Surrogate-model predictions

crystal	functional	ideal work of separation [J/m²]
SrN6(011) [Fddd]/TiPtGe(110) [F-43m] stack	ML-predicted r2SCAN+rVV10	1.2
Fd-3m TiW(100) [bcc (100)] on Fm-3m VN(100)	ML-predicted r2SCAN+rVV10	3.5